Estimates for ideal, clean interfaces

cubic Co$_{2}$MnSi(110) deposited on orthorhombic AlTaO$_{4}$(010)
functional: surrogate r2SCAN+rVV10
remark: this method failed a lab check: work of separation
separation work: 1.02 J/m²